# Predictions of a model fitted to DFT for real and hypothetical materials (not first-principles results)

* IrCd₃ (110) (Fm3̄m, #225): an ML model of the study of adsorption in HSE06 (starting from r2SCAN's structures) hybrid-DFT (HSE06) adsorption energy for *N 0.91 eV
* Rb3Li3Ce2ThCl18 (P21212): ML-r2SCAN+rVV10 hole effective mass m_h* 8.7 m_0
* CuSc₂Ge (101̄) (P2₁/m, #11): ML-BEEF-vdW, on RPBE's structures energy of adsorption E_ad of hydrogen at the BEEF-vdW level -0.46 eV
* zinc sulfide/Hg₀.₀₆₂₅Zn₀.₉₃₇₅S₀.₄₃₇₅Se₀.₃₇₅Te₀.₁₈₇₅ heterojunction grown on ZnSe(001): ML-HSE06 with spin–orbit coupling (remark: this method failed a lab check) conduction band offset E_c(Hg₀.₀₆₂₅Zn₀.₉₃₇₅S₀.₄₃₇₅Se₀.₃₇₅Te₀.₁₈₇₅) − E_c(ZnS) -0.24 eV
* amorphous Ge20As16Sb4In60: ML-r2SCAN with HSE06's shift (remark: a learned potential made the glass; this method failed a lab check) predicted Tauc gap 0.36 eV
* 4H-SiC/amorphous Mg₀.₅Ta₀.₅O₁.₂₇N₀.₃₂ interface: ML-r2SCAN with hybrid band edges (remark: a learned potential made the glass; this method failed a lab check) electron injection barrier 0.05 eV
* trigonal BaMg₂As₂(101̄1)/tetragonal copper indium diselenide (101) interface: ML-r2SCAN+rVV10 with HSE06 band edges valence band offset E_v(BaMg₂As₂) − E_v(CuInSe₂) 0.44 eV
* BaNaCo2H4F12 (Immm): ML-HSE06 high-frequency dielectric constant ε_∞ 2.16
* scandium trialuminide (111) coating on sodium tantalate (120): ML-r2SCAN+rVV10 with HSE06 band edges n-type SBH -0.12 eV
* amorphous Zn57Sn32Ga11 oxide: ML-r2SCAN+rVV10 (remark: a learned potential made the glass) modulus of elasticity 111 GPa
* RuIrV₆ (I4/mmm, #139): ML-r2SCAN compression modulus 245 GPa
* Ru₂HgO₆ (P321, #150): ML-HSE06 predicted band gap 1.27 eV
* crystalline ScWN2 on amorphous ZrO2: ML-r2SCAN (remark: a learned potential made the glass; this method failed a lab check) effective metal work function 3.62 eV
* Ba₅P₈ (C2/m, #12): ML-r2SCAN+rVV10 heat of formation -1.09 eV/atom
* CaIr on amorphous Al2O3 with 4.5 O/nm² between them: ML-r2SCAN (remark: a learned potential made the glass; this method failed a lab check) effective metal work function 3.47 eV
* Mn₂Si₃ (001) (P4̄c2, #116): ML-r2SCAN E_vac − E_F 4.28 eV